Estimated by a model fitted to DFT

When Fm-3m Ac(110) on I4mm Pb2ZrTiO6(100) [perovskite (110)] is calculated with ML-r²SCAN+rVV10 (remark: this method failed a lab check: work of separation), the work of separation is 2.76 J/m².
When Fd-3m YNi2(111) on I4/mcm Zr2Ni(110) is calculated with ML-r²SCAN+rVV10, the work of separation is 4.23 J/m².
When C40 TaGe2(0001) deposited on γ′-Cu3Al(001) is calculated with ML-r²SCAN+rVV10, the work of separation is 3.1 J/m².
When P-62m Pd2Si(11-21) on Pm-3m ScPt3(111) is calculated with ML-r²SCAN+rVV10, the work of separation is 3.54 J/m².
We ran ML-r²SCAN+rVV10 on spinel MgSc2S4(100) deposited on rhombohedral RbNdO2(10-14) and found that its work of separation is 1.1 J/m².
When the interface between Nb(110) and ζ-Fe2N-structured W2C(111) is calculated with ML-r²SCAN+rVV10 (remark: this method has passed no lab check, and failed one on pairs that react), the work of separation is 4.32 J/m².
We ran ML-r²SCAN+rVV10 on Pnnm RuP2(010) on P4/nmm Ba2OTe(001) and found that its work of separation is 0.52 J/m².
We ran ML-r²SCAN+rVV10 on P6/mmm YB2(11-20) on Fd-3m TiW(110) [bcc (110)] and found that its work of separation is 3.39 J/m².
We ran ML-r²SCAN+rVV10 on the interface between W(110) and ilmenite-structured MgTiO3(10−14) (remark: this method failed a lab check: a work of adhesion's change between two substrates) and found that its work of separation is 1.56 J/m².
We ran ML-r²SCAN+rVV10 on P63/mmc Nd(0001) on I4/mmm Ca4P2O(110) (remark: this method failed a lab check: work of separation) and found that its work of separation is 0.98 J/m².
We ran ML-r²SCAN+rVV10 on bcc V(110) deposited on rhombohedral Sr2NI(11-20) (remark: this method failed a lab check: work of separation) and found that its work of separation is 1.55 J/m².
We ran ML-r²SCAN+rVV10 on trigonal PtSe2(0001) deposited on tetragonal ZrO2(101) (remark: this method failed a lab check: work of separation) and found that its work of separation is 0.57 J/m².
When cubic Sc3InN(110) deposited on orthorhombic Ti9Se2(010) is calculated with ML-r²SCAN+rVV10, the work of separation is 1.86 J/m².
We ran ML-r²SCAN+rVV10 on cubic ScPd3(110) deposited on orthorhombic Pd3B(001) and found that its work of separation is 3.07 J/m².
When fcc Pt(100) deposited on cubic CdTe(100) is calculated with ML-r²SCAN+rVV10 (remark: this method failed a lab check: work of separation), the work of separation is 2.59 J/m².
When rhombohedral Sb2TeSe2(0001) deposited on tetragonal BAsO4(100) is calculated with ML-r²SCAN+rVV10, the work of separation is 0.19 J/m².
When cubic ScAl3(100) deposited on rock-salt NdS(100) is calculated with ML-r²SCAN+rVV10, the work of separation is 1.75 J/m².
We ran ML-r²SCAN+rVV10 on P4/mmm NbIr(101) on P4/nmm PaAs2(001) and found that its work of separation is 2.81 J/m².
When tetragonal Ni3P(110) deposited on bcc Ta(110) is calculated with ML-r²SCAN+rVV10, the work of separation is 4.23 J/m².
We ran ML-r²SCAN+rVV10 on P63/mmc Pt2B(0001) on Cmcm CrB(010) and found that its work of separation is 4.06 J/m².
When monoclinic TaS3(10-2) deposited on fcc Cu(111) is calculated with ML-r²SCAN+rVV10, the work of separation is 1.03 J/m².
We ran ML-r²SCAN+rVV10 on orthorhombic AgCuS(001) deposited on cubic ZnS(111)A and found that its work of separation is 1.59 J/m².
We ran ML-r²SCAN+rVV10 on Pnma BaI2(001) on Fm-3m BaS(100) and found that its work of separation is 0.38 J/m².
When monoclinic YTaO4(001) deposited on α-BiNbO4(010) is calculated with ML-r²SCAN+rVV10, the work of separation is 0.45 J/m².
When I4/mmm Y2BiO2(001) on Pm-3m LuMg(100) is calculated with ML-r²SCAN+rVV10, the work of separation is 3.04 J/m².
We ran ML-r²SCAN+rVV10 on hexagonal ZrB2(0001) deposited on orthorhombic Cu2GeTe3(121) and found that its work of separation is 2.83 J/m².
We ran ML-r²SCAN+rVV10 on hexagonal WC(11-20) deposited on cubic TiN(100) and found that its work of separation is 2.37 J/m².
When orthorhombic CaZrO3(010) deposited on orthorhombic SrBi2Ta2O9(100) is calculated with ML-r²SCAN+rVV10, the work of separation is 1.84 J/m².
We ran ML-r²SCAN+rVV10 on CsCl-type TbZn(100) deposited on FeB-type ZrGe(110) and found that its work of separation is 2.63 J/m².
When orthorhombic ZrSi(111) deposited on hcp Er(10-10) is calculated with ML-r²SCAN+rVV10, the work of separation is 2.66 J/m².
We ran ML-r²SCAN+rVV10 on P6/mmm YGa2(0001) on P63/mmc SrCuAs(11-20) (remark: this method failed a lab check: work of separation) and found that its work of separation is 1.93 J/m².
We ran ML-r²SCAN+rVV10 on tetragonal FeNi(001) deposited on monoclinic Al2O3(100) (remark: this method failed a lab check: work of separation) and found that its work of separation is 0.93 J/m².